Rough figures, taken from calculations and perturbed at random

Crystal & Symmetry & System & Theory & Remark & Result \\
\hline
bixbyite In2O3 & - & C on the O site paired with Zr substituting for In & approximate HSE06 & C_O–Zr_In(+2) has rearranged away from the named sites & complex binding energy for total charge +2 -0.29 eV \\
wurtzite GaN & - & substitutional oxygen on the nitrogen sublattice next to a nitrogen atom at an interstitial site & approximate HSE06 & O_N–N_i(-2) has rearranged away from the named sites & binding energy of the pair in charge state -2 2.25 eV \\
β-Ga2O3 & C2/m & S at a site normally held by O and Cl substituting for O side by side & approximate HSE06 & - & binding energy with pair and constituents neutral 0.15 eV \\
α-quartz SiO2 & P3221 & C_O-Ge_Si complex & approximate HSE06 & C_O–Ge_Si can rearrange into a lower defect & neutral binding energy 0.93 eV \\
silicon & - & gallium at a silicon site next to a lithium atom at an interstitial site & approximate HSE06 & - & binding energy at E_F = the conduction band's bottom 0.16 eV \\
Hf0.5Zr0.5O2 in hafnia's polar orthorhombic form, with Hf and Zr in alternate (001) planes & - & substitutional Ta on the Hf site paired with the N-on-O substitution at nearest-neighbour distance & approximate HSE06 & - & reaction energy gain for N_O(-1) + Ta_Hf(0) → N_O–Ta_Hf(-1) 0.11 eV \\